Machine-learning estimates, not calculations

Pnnm CuSe2(001) on P21/m Ir4Si5(001) | ML-r2SCAN+rVV10 | ideal work of separation (W$_{sep}$) 1.84 J m-2